Approximate values from a learned model (not simulated directly).

[ML-r²SCAN+U] Au1 Ba2 F15 Fe1 Hg3 (C2/m): shear modulus μ = 16.6 GPa
[ML-r²SCAN] Au3 Sc4 Y2 Zn3 (P-3m1): shear modulus μ = 36.8 GPa
[ML-r²SCAN+rVV10] H7C5NF5 (Pbcm): shear modulus μ = 6.9 GPa
[ML-r²SCAN] Co3 Ni1 P4 Y2 (P-4m2): shear modulus μ = 94 GPa